| Compound | Symmetry | Case | Theory | Remark | Acceptor ionization energy (0/−1) [eV] |
|---|---|---|---|---|---|
| orthorhombic indium orthophosphate | Cmcm | Bi-for-In substitution (Bi_{In}) | ML-HSE06 hybrid DFT | further charges may be stable | 4.22 |
| tetragonal Ga3CuAs2Te2 | P-4m2 | Ge-for-As substitution (Ge_{As}) | ML-r2SCAN+rVV10 with HSE06 band edges | further charges may be stable | 0.02 |
| cubic indium aluminum arsenide (In3AlAs4) | P-43m | Mg-for-Al substitution (Mg_{Al}) | ML-DD-RSH-CAM | further charges may be stable | 0.03 |
| YVO4 | I41/amd | O vacancy | ML-r2SCAN with HSE06 band edges | further charges may be stable | 4.38 |
| rhombohedral Sn2Ag4ZnCaSe5 | R3m | As-for-Se substitution (As_{Se}) | ML-HSE06 hybrid DFT | further charges may be stable | 0.00 |
| rhombohedral Ba6SrZrB6O18 | R-3 | Nb-for-Zr substitution (Nb_{Zr}) | ML-r2SCAN with HSE06 band edges | further charges may be stable | 4.17 |
| CaAl2Te4 | P4/nbm | Si on Al's site | ML-HSE06 hybrid DFT | further charges may be stable | 1.81 |
| Al2Te2S | P21/c | N on Te's site | ML-r2SCAN+rVV10 with HSE06 band edges | further charges may be stable | 0.45 |
| Si8H4F3N | P21/c | N vacancy | ML-r2SCAN+rVV10 with HSE06 band edges | further charges may be stable | 2.01 |
| orthorhombic cesium praseodymium cadmium telluride (CsPrCdTe3) | Cmcm | vacant Cs site (Va_{Cs}) | ML-r2SCAN with HSE06 band edges | further charges may be stable; 4f levels left out | 0.08 |
| LiNbN2 | Pnma | Ta on Nb's site | ML-HSE06 hybrid DFT | further charges may be stable | 2.35 |
| monoclinic Ga3AgSb2Se2 | P21 | vacant Se site (Va_{Se}) | ML-r2SCAN+rVV10 with HSE06 band edges | further charges may be stable | 0.50 |
| In3AlSb4 | I-42m | Mg on In's site | ML-r2SCAN+rVV10 with HSE06 band edges | further charges may be stable | 0.02 |
| trigonal sodium aluminum tin phosphide (NaAlSnP2) | P3m1 | vacant Na site (Va_{Na}) | ML-r2SCAN with HSE06 band edges | further charges may be stable | 0.03 |
| tetragonal strontium calcium oxide (SrCaO2) | I41/amd | N-for-O substitution (N_{O}) | ML-r2SCAN with HSE06 band edges | further charges may be stable | 2.58 |
| B3 aluminium antimonide | - | Cu-for-Al substitution (Cu_{Al}) | ML-r2SCAN+rVV10 with HSE06 band edges | further charges may be stable | 0.28 |
| monoclinic cobalt niobium oxide (CoNbO4) | C2/m | N-for-O substitution (N_{O}) | ML-HSE06 hybrid DFT | further charges may be stable | 1.99 |
| LaGeGaO5 | P31 | La vacancy | ML-DD-RSH-CAM | further charges may be stable | 2.75 |
| monoclinic Ag3SbSe2S2 | C2 | H interstitial defect (H_{i}) | ML-HSE06 hybrid DFT | further charges may be stable | 0.95 |
| Rb2Sb2(SeO3)3F2 | Cm | F on O's site | ML-HSE06 hybrid DFT | further charges may be stable | 2.59 |
| monoclinic NbTiSrRbO6 | Cm | native O interstitial (O_{i}) | ML-HSE06 hybrid DFT | further charges may be stable | 2.22 |
| Y2TeSeS | C2/m | Se on Y's site | ML-r2SCAN+rVV10 with HSE06 band edges | further charges may be stable | 0.95 |
| triclinic diantimony tritelluride | P-1 | Sb on the Te site (Sb_{Te}) | ML-r2SCAN+rVV10 with HSE06 band edges | further charges may be stable | 0.12 |
| Ba2SeO | R-3m | Br on O's site | ML-r2SCAN+rVV10 with HSE06 band edges | further charges may be stable | 3.23 |